About these data: all values are estimated by a machine-learned model of the named method and are neither calculated nor measured. Some random noise has been added.

The ML-HSE06 data give the incremental binding energy (separate cluster and interstitial minus the combined complex, all neutral) for the Li_i defect attached to the Zn3V cluster in Ge (Fd-3m) as about 1.2 eV.
For the neutral-state binding energy of the nearest-neighbour pair of a single Na atom replacing Ge and the S_i defect in Ge, ML-HSE06 yields 2.37 eV.
Using ML-HSE06, we find that the neutral binding energy (referenced to the two isolated neutral defects, positive if pairing is favoured) for a pair of adjacent defects in Si comprising B at a site normally held by Si and Na substituting for Si is about 1.31 eV.
With ML-HSE06, the association energy (energy released on pairing, with all species neutral) for a single Ru atom replacing Si next to interstitial Cu in SiGe (F-43m) is 1.62 eV.
For the defect-defect binding energy for B on the Si sublattice and the Au_i defect in adjacent positions in the SiGe, ordered as zinc blende (the real alloy is random) lattice (remark: all defects neutral), the ML-HSE06 value is 0.39 eV.
Result for Si (Fd-3m) with the S-on-Si substitution sitting right next to a substitutional Ga atom, ML-HSE06 level, neutral-state binding energy: 2.2 eV.
